Machine-learning estimates, not calculations

| Formula | Symmetry | Case | Theory | Result |
|---|---|---|---|---|
| zinc-blende ZnTe | - | nearest-neighbor pair of nitrogen replacing a tellurium atom and fluorine substituting for tellurium | estimated HSE06 | complex binding energy for total charge -2 0.02 eV |
| diamond cubic Si | - | first-neighbour pair formed by As on the Si sublattice and the Pd-on-Si substitution | estimated HSE06 | binding energy (positive if they attract) (As_Si(+1) + Pd_Si(0) → As_Si–Pd_Si(+1)) 0.46 eV |
| β-Ga2O3 | - | nearest-neighbor pair of an extra, interstitial nickel atom and silicon substituting for gallium | ML-predicted HSE06 | complex binding energy, Si_Ga(+1) + Ni_i(0) → Si_Ga–Ni_i(+1) 0.02 eV |
| alpha-quartz SiO2 | P3221 | nearest-neighbour pair of substitutional N on the O site and substitutional Na on the Si site | ML-predicted HSE06 | binding energy (positive if they attract) (N_O(0) + Na_Si(+1) → N_O–Na_Si(+1)) 3.99 eV |